ML-DFT (r2SCAN) gives amorphous Zr42Hf37Ti16Ta5 oxide (remark: a learned potential made the glass) an ε_s of 22.2.
ML-DFT (r2SCAN) gives SiTeS4 (Pnn2) a κ_L (avg., isotopically pure, 300 K, r2SCAN-BTE) of 1.26 W/(m·K).
ML-DFT (r2SCAN) predicts that Sc4Pd2Cu3 (C2/m) has a G of 35.0 GPa.
ML-RPBE predicts that a (10-11) slab of CaPd2Ga3 (P6/mmm) has an adsorption energy of CO calculated with the RPBE functional of -0.67 eV.
ML-HSE06 with spin–orbit coupling gives InxGa1−xAs (x = 0.375)/Al0.125Ga0.875As0.75P0.25 on a (001) In0.1875Ga0.8125As substrate (remark: this method failed a lab check) a conduction-band edge of Al0.125Ga0.875As0.75P0.25 above that of In0.375Ga0.625As of 0.50 eV.
an ML model of a learned potential gives amorphous Al63Mg20Sb17 oxide a density of 3.39 g/cc.
ML-hybrid DFT (HSE06) predicts that a (20-1) slab of SiSb (C2/m) (from the bulk band edges) has an IP of 4.73 eV.
ML-DFT (r2SCAN) predicts that Ir6BeGa4Al (P4mm) has a plasma frequency of 4.83 eV.
ML-r2SCAN+rVV10 with HSE06 band edges predicts that the SnO2-terminated BaSnO3(001) (cubic perovskite structure)/Cu(111) interface has a Schottky barrier to the conduction band of 0.03 eV.
ML-RPBE gives a (211) slab of RhMo3Te4 (Amm2) an O adsorption energy (RPBE) of 1.00 eV.
ML-DFT (r2SCAN) gives the (110) surface of Ba3PO2N2H (C2/c) an IP of 3.12 eV.
ML-DFT (r2SCAN) predicts that a (100) slab of NaCdP (Ama2) has an IP of 3.07 eV.
ML-DFT (r2SCAN) predicts that La28Si14NiGeSb9 (Cm) has a bulk modulus B_0 of 57 GPa.
an ML model of a dielectric-dependent hybrid with spin–orbit coupling predicts that β-Ga2O3/β-AlInxGa1−xO3 (x = 0.25) on a (010) β-In2O3 substrate (remark: this method failed a lab check) has a valence-band edge of β-Ga2O3 above that of β-AlIn0.25Ga0.75O3 of 0.14 eV.
ML-DFT (r2SCAN) gives amorphous As oxynitride with 27% N (remark: a learned potential made the glass) an energy of formation of -1.35 eV/atom.
ML-DFT (r2SCAN) predicts that crystalline Nb3Ru on an amorphous ZrO2 substrate, interfacial oxygen 7 nm⁻² (remark: a learned potential made the glass; this method failed a lab check) has a gate electrode EWF of 4.04 eV.
ML-DFT (r2SCAN) predicts that CsKVO3F (Pnma) has a bulk modulus B_0 of 30.2 GPa.
ML-TASK predicts that AgAuSe (Cc) has an estimated energy band gap of 1.43 eV.
ML-r2SCAN with HSE06 band edges predicts that the H_O defect in o-P2O5 (at the defect's most favorable μ limit) (remark: further charges may be stable) has a defect formation energy E^f for a mid-gap Fermi level of 1.17 eV.
ML-DFT-PBEsol predicts that MnSi2 (I4_1/amd) has an electron-phonon resistivity at 300 K of 58 μΩ cm.
ML-DFT (r2SCAN) predicts that Mo3SrCo2N (P4mm) has a heat of formation of -0.10 eV/atom.
ML-r2SCAN+rVV10 gives K4LiCd5As3Se3 (Pnma) an effective mass (holes) of 0.67 mₑ.
ML-DFT (r2SCAN) gives Zr7SiO16 (P1) (300 K) a lattice thermal conductivity without isotope scattering of 3.3 W/(m·K).
ML-DFT (r2SCAN) predicts that Lu3Y on an amorphous HfO2 substrate, interfacial oxygen 7 nm⁻² (remark: a learned potential made the glass) has an ideal work of separation with unrelaxed surfaces of 3.93 J/m².